BeP2 (C2/c, monoclinic), P-site B (B_P) by ML-HSE06 (remark: further charges may be stable) => (−/0) CTL above the VBM 0.50 eV
ErKO2 (R-3m, rhombohedral), O-site C (C_O) by ML-HSE06 (remark: further charges may be stable; 4f levels left out) => (−/0) CTL above the VBM 3.58 eV
chalcopyrite-ordered Ga2SbAs, Ga-site Cr (Cr_Ga) by ML-HSE06 (remark: further charges may be stable) => (−/0) CTL above the VBM 0.46 eV
NaCaO2H (Cmcm, orthorhombic), Na-site Sr (Sr_Na) by ML-HSE06 (remark: further charges may be stable) => (−/0) CTL above the VBM 4.83 eV
Ag2BeSnSe4 (I-42m), In on Sn's site by ML-r2SCAN+rVV10 with HSE06 band edges (remark: further charges may be stable) => (−/0) CTL above the VBM 0.07 eV
Be2GeSiP4 (I-4), Sb on Ge's site by ML-r2SCAN with HSE06 band edges (remark: further charges may be stable) => (−/0) CTL above the VBM 1.86 eV
InAsF6 (R-3, rhombohedral), F monovacancy (V_F) by ML-HSE06 (remark: further charges may be stable) => (−/0) CTL above the VBM 1.72 eV
NbAg3Se2S2 (Cmm2, orthorhombic), Nb-site Ti (Ti_Nb) by ML-r2SCAN+rVV10 with HSE06 band edges (remark: further charges may be stable) => (−/0) CTL above the VBM 0.23 eV